- Mg₃NRb₃(111) surface (No. 227): an ML model of the study of adsorption in HSE06+D4 (starting from r2SCAN's structures) energy change on sulfur adsorption using the HSE06 hybrid functional with Grimme's D4 dispersion -2.5 eV
- CrPTe (No. 198): ML-HSE06 hybrid DFT estimated E_g 1.2 eV
- AlLa₂Pt₆Si (No. 12): ML-r2SCAN meta-GGA formation energy -1.1 eV per atom
- melt-quenched amorphous HfLaTiOx (Hf:La:Ti = 53:25:22): ML-r2SCAN with HSE06's shift (remark: a learned potential made the glass; this method failed a lab check) estimated optical gap E_opt from Tauc extrapolation 4.5 eV